Formula & Method & Remark & Result \\
\hline
KNbO$_3$/CaTiO$_3$ heterostructure (substrate: SrTiO$_3$(001)) & an ML model of a dielectric-dependent hybrid with spin–orbit coupling & this method failed a lab check & ΔE$_c$ (CaTiO$_3$ relative to KNbO$_3$) 0.9 eV \\
KTaO$_3$/AgNbO$_3$ heterostructure (substrate: KTa$_{0.75}$Nb$_{0.25}$O$_3$(001)) & an ML model of a dielectric-dependent hybrid with spin–orbit coupling & this method failed a lab check & ΔE$_c$ (AgNbO$_3$ relative to KTaO$_3$) -0.6 eV \\
BaTiO$_3$/Ba$_{0.5}$Pb$_{0.5}$Hf$_{0.5}$Ti$_{0.5}$O$_3$ heterostructure (substrate: Ba$_{0.5}$Sr$_{0.5}$ZrO$_3$(001)) & an ML model of a dielectric-dependent hybrid with spin–orbit coupling & this method failed a lab check & ΔE$_c$ (Ba$_{0.5}$Pb$_{0.5}$Hf$_{0.5}$Ti$_{0.5}$O$_3$ relative to BaTiO$_3$) 0.8 eV \\
Ba$_{0.5}$Pb$_{0.5}$SnO$_3$/SrSnO$_3$ heterostructure (substrate: Ca$_{0.5}$Pb$_{0.5}$Zr$_{0.5}$Sn$_{0.5}$O$_3$(001)) & an ML model of a dielectric-dependent hybrid with spin–orbit coupling & this method failed a lab check & ΔE$_c$ (SrSnO$_3$ relative to Ba$_{0.5}$Pb$_{0.5}$SnO$_3$) 0.5 eV \\
NaNbO3/AgSbO3 on Sr0.5Pb0.5SnO3(001) & an ML model of a dielectric-dependent hybrid with spin–orbit coupling & this method failed a lab check & ΔE$_c$ (AgSbO$_3$ relative to NaNbO$_3$) -1.6 eV \\
SrHf0.25Ge0.75O3/LaScO3 on SrHf0.25Ge0.75O3(001) & an ML model of a dielectric-dependent hybrid with spin–orbit coupling & this method failed a lab check & ΔE$_c$ (LaScO$_3$ relative to SrHf$_{0.25}$Ge$_{0.75}$O$_3$) 1.8 eV \\
KNbO$_3$/K$_{0.5}$Ag$_{0.5}$NbO$_3$ heterostructure (substrate: BiLuO$_3$(001)) & an ML model of a dielectric-dependent hybrid with spin–orbit coupling & this method failed a lab check & ΔE$_c$ (K$_{0.5}$Ag$_{0.5}$NbO$_3$ relative to KNbO$_3$) 0.0 eV \\
Sr0.5Pb0.5Zr0.75Ti0.25O3/Ba0.5Pb0.5Zr0.5Sn0.5O3 on PbSn0.5Ti0.5O3(001) & an ML model of a dielectric-dependent hybrid with spin–orbit coupling & this method failed a lab check & ΔE$_c$ (Ba$_{0.5}$Pb$_{0.5}$Zr$_{0.5}$Sn$_{0.5}$O$_3$ relative to Sr$_{0.5}$Pb$_{0.5}$Zr$_{0.75}$Ti$_{0.25}$O$_3$) 0.4 eV \\